Neural-network predictions for materials that may not exist (not simulated directly).

* RbGa4Sb3Te2 (space group P2/c): ML-HSE06 predicted energy band gap 0.83 eV
* Nb3BiNa11KO16 (space group C2): ML-HSE06 predicted energy band gap 3.93 eV